# Values estimated by a neural network for possibly hypothetical materials (not first-principles results)

amorphous silicon-arsenic-sulfur (32 at.% Si, 39 at.% As and 29 at.% S) | ML-r2SCAN+rVV10 (remark: a learned potential made the glass) | density 3.05 g/cm³